Estimates, from a fitted model

# ML-estimated band gap [eV]; ML-estimated thermal conductivity [W/(m K)]
mercury silver zirconium selenide Hg₂Ag₂ZrSe₅: 1.09, 0.35
vanadium gadolinium europium oxide V₂GdEuO₈: 3.10, 4.7
potassium barium calcium antimonide K₃BaCa₂Sb₃: 1.33, 1.0
cesium rubidium thallium chloride CsRb₀.₀₂₇Tl₀.₈₇₃Cl₃: 2.46, 0.48
Na₃TeIO₄: 3.57, 1.3
bismuth erbium titanium oxide Bi₃.₅₅Er₀.₄₅Ti₃O₁₂: 3.52, 1.1
Ag₅RbSe₈P₂: 1.81, 0.24
sodium yttrium niobium chloride Na₂.₈Y₀.₉₂Nb₀.₀₈Cl₆: 4.90, 1.2